Estimated by a model fitted to DFT

| Formula | Method | Remark | Work of separation [J/m²] |
|---|---|---|---|
| film of hexagonal BaAg₅(0001) on hexagonal Be(101̄0) | ML-r2SCAN+rVV10 | - | 2.26 |
| film of tetragonal Hf₂Si(101) on tetragonal CaZnF₄(001) | ML-r2SCAN+rVV10 | this method failed a lab check: work of separation | 1.65 |
| film of hexagonal Re(101̄1) on cubic Co₂FeAl(110) | ML-r2SCAN+rVV10 | - | 5.27 |
| film of hexagonal PdTe(101̄0) on hexagonal YSi₂(112̄0) | ML-r2SCAN+rVV10 | - | 0.76 |
| film of orthorhombic NiB(010) on tetragonal NbP(001) | ML-r2SCAN+rVV10 | - | 3.9 |
| film of tetragonal Nb₃B₂(100) on hexagonal VB₂(101̄1) | ML-r2SCAN+rVV10 | - | 4.13 |
| film of monoclinic CoGe(110) on tetragonal AgAlTe₂(103) | ML-r2SCAN+rVV10 | this method failed a lab check: work of separation | 1.71 |
| I4/mmm Pt2Si(101) on I4/mcm Fe2B(101) | ML-r2SCAN+rVV10 | - | 3.09 |
| P63/mmc Pm(0001) on F-43m BP(111)A | ML-r2SCAN+rVV10 | this method failed a lab check: work of separation | 3.36 |
| CoAl(110) on MgF2(110) (rutile structure) | ML-r2SCAN+rVV10 | this method failed a lab check: a work of adhesion's change between two substrates | 0.62 |
| Au(001)/rutile-structured TiO₂(101) | ML-r2SCAN+rVV10 | this method failed a lab check: a work of adhesion's change between two substrates | 0.68 |
| Pm-3m Ti3AlC(100) on P63/mmc Tb(10-10) | ML-r2SCAN+rVV10 | - | 2.6 |
| Co(0001)/KCl(001) | ML-r2SCAN+rVV10 | this method failed a lab check: a work of adhesion's change between two substrates | 0.46 |
| V(110) on B-ended Ta2B(001) (CuAl2 structure) | ML-r2SCAN+rVV10 | this method has passed no lab check, and failed one on pairs that react | 5.55 |
| film of cubic BaNbO₃(110) on hexagonal Ti₃Se₄(101̄0) | ML-r2SCAN+rVV10 | - | 1.43 |
| film of rhombohedral NiS(112̄0) on cubic TbMg(100) | ML-r2SCAN+rVV10 | - | 3.79 |
| Pm-3m ScAl3(110) on I-42d CuAlSe2(110) | ML-r2SCAN+rVV10 | this method failed a lab check: work of separation | 1.62 |
| film of orthorhombic Cu₃Al(100) on cubic FeNi₃(110) | ML-r2SCAN+rVV10 | - | 3.51 |
| film of rhombohedral KErS₂(101̄4) on orthorhombic Ag₅SbS₄(010) | ML-r2SCAN+rVV10 | - | 0.57 |
| film of hexagonal Y₅Si₃(0001) on cubic AlSb(111)A | ML-r2SCAN+rVV10 | this method failed a lab check: work of separation | 2.19 |
| film of cubic ScPt(110) on cubic HfW₂(110) | ML-r2SCAN+rVV10 | - | 3.61 |
| film of cubic ThRh₃(111) on tetragonal TbPO₄(110) | ML-r2SCAN+rVV10 | this method failed a lab check: work of separation | 1.53 |
| Pmmn Ag3Sn(100) on P21/m Pt6Si5(001) | ML-r2SCAN+rVV10 | - | 2.42 |
| film of orthorhombic BaCl₂(001) on orthorhombic SrCaSi(001) | ML-r2SCAN+rVV10 | - | 0.99 |
| film of orthorhombic CuTe(001) on cubic NdMg₂(100) | ML-r2SCAN+rVV10 | - | 1.47 |
| Fm-3m Cu(100) on Pca21 HfO2(110) | ML-r2SCAN+rVV10 | this method failed a lab check: work of separation | 1.52 |
| Cu(001) on V-ended SrVO3(001) (cubic perovskite structure) | ML-r2SCAN+rVV10 | this method has passed no lab check, and failed one on pairs that react | 1.39 |
| P42/mmc PtS(101) on C2/c SrGeO3(10-1) | ML-r2SCAN+rVV10 | - | 0.71 |
| film of cubic Fe₃Si(111) on rhombohedral Ni₃S₂(101̄1) | ML-r2SCAN+rVV10 | - | 2.53 |
| Pnnm Zr2Se(100) on I41/a SrWO4(112) | ML-r2SCAN+rVV10 | this method failed a lab check: work of separation | 0.89 |
| AgMg(110)/Al₂SiO₅(001) | ML-r2SCAN+rVV10 | this method failed a lab check: a work of adhesion's change between two substrates | 1.08 |
| film of cubic Na(110) on cubic VRh₃(100) | ML-r2SCAN+rVV10 | - | 1.53 |